Surrogate-model predictions

I4₁/amd Mg₂NF(100) covered by Fddd TiSi₂(010) by estimated r²SCAN+rVV10 (remark: this method failed a lab check: work of separation) → work of separation W_sep 1.2 J/m²
P3̄m1 TiSe₂(0001) covered by Fm3̄m Co₂MnGa(111) by estimated r²SCAN+rVV10 → work of separation W_sep 1.8 J/m²
Fm3̄m HfO₂(110) covered by Pbam Ti₉Se₂(100) by estimated r²SCAN+rVV10 (remark: this method failed a lab check: work of separation) → work of separation W_sep 2.5 J/m²
Pbam PbZrO₃(001) covered by F4̄3m ZrCoBi(100) by estimated r²SCAN+rVV10 → work of separation W_sep 1.8 J/m²
I4/mmm OsAl₂(110) covered by Fm3̄m Al(110) by estimated r²SCAN+rVV10 (remark: this method failed a lab check: work of separation) → work of separation W_sep 2.9 J/m²
R3̄m Bi₂Te₃(0001) covered by I4/mmm OsAl₂(001) by estimated r²SCAN+rVV10 → work of separation W_sep 0.9 J/m²
P6̄m2 MoP(101̄0) covered by C2/m TaTe₂(201̄) by estimated r²SCAN+rVV10 → work of separation W_sep 0.6 J/m²
Pnna GeAsSe(001) covered by I4̄2d SiO₂(001) by estimated r²SCAN+rVV10 → work of separation W_sep 0.1 J/m²
Fm3̄m KI(100) covered by Pbcn Mo₂C(111) by estimated r²SCAN+rVV10 (remark: this method failed a lab check: work of separation) → work of separation W_sep 0.7 J/m²
Pm3̄m BaMoO₃(110) covered by Cmcm TiSi₂(001) by estimated r²SCAN+rVV10 → work of separation W_sep 1.6 J/m²
Pbcn CaNb₂O₆(100) covered by Fd3̄m MgAl₂O₄(110) by estimated r²SCAN+rVV10 → work of separation W_sep 0.9 J/m²
P3̄m1 CaO₂H₂(0001) covered by Fm3̄m Pt(111) by estimated r²SCAN+rVV10 (remark: this method failed a lab check: work of separation) → work of separation W_sep 0.6 J/m²
Pm-3m ZrRu(110) on P-31c Ti3O(0001) by estimated r²SCAN+rVV10 → work of separation W_sep 4.3 J/m²
Fd3̄m TiW(100) [bcc (100)] covered by P6₃/mmc Re(0001) by estimated r²SCAN+rVV10 → work of separation W_sep 4.9 J/m²
Pa3̄ MgTe₂(100) covered by P2₁/m Zn₃Mo₂O₉(101) by estimated r²SCAN+rVV10 → work of separation W_sep 0.6 J/m²
F4̄3m ScPdSb(100) covered by Fm3̄m KCl(100) by estimated r²SCAN+rVV10 → work of separation W_sep 0.6 J/m²